Estimated by a model fitted to DFT

Within ML-HSE06 hybrid DFT, indium replacing tungsten neighboring a hydrogen interstitial in 2H-WS2 is found to have a binding energy Eb (positive = bound) for In(W)^{-} + H(i)^{+} -> (In(W)–H(i))^{0} of 0.83 eV.

C migration by the vacancy mechanism in GaAs (F-43m) (zinc-blende, on As's site, paired with a vacancy of As, charge +2) was studied in estimated HSE06 hybrid DFT, where its migration barrier equals 2.38 eV.

Within surrogate HSE06 hybrid DFT, barium replacing aluminum neighboring lanthanum replacing aluminum in θ-Al2O3 (remark: shallow levels aren't counted) is found to have an E(0/−) - E_VBM of 1.76 eV.

W(i) diffusion in tetragonal ZrO2 (P42/nmc, No. 137) (+2 charge state) was studied in ML-predicted r2SCAN meta-GGA, where its migration barrier equals 2.03 eV.

Within estimated r2SCAN meta-GGA, Mn(i) diffusion in 4H-SiC (P63mc, No. 186) (+2 charge state) is found to have a migration barrier of 2.85 eV.

Within surrogate HSE06 hybrid DFT, carbon replacing nitrogen neighboring tungsten replacing gallium in wurtzite GaN (remark: shallow levels aren't counted) is found to have an E(+/0) - E_VBM of 2.55 eV.

Ba on Mo's site next to P on S's site in 2H-MoS2 (P63/mmc) was studied in ML-estimated HSE06 hybrid DFT, where its binding energy Eb (positive = bound) for Ba(Mo)^{-} + P(S)^{-} -> (Ba(Mo)–P(S))^{2-} equals -0.03 eV.

Hf(i) diffusion in garnet Y3Al5O12 (Ia-3d, No. 230) (+4 charge state) was studied in surrogate HSE06 hybrid DFT, where its migration barrier equals 1.63 eV.